(10-1)-oriented Co35RuPt5Rh7 surface in #12 | ML-PBEsol | electron work function 4.84 eV
(100)-oriented Sn6As4OS surface in #6 | ML-r2SCAN | electron work function 4.64 eV